Output of a DFT surrogate for real and hypothetical materials

We ran ML-r2SCAN meta-GGA on MnFe$_3$Ba$_2$ in Fmmm and found that its ω$_p$ is 1.95 eV.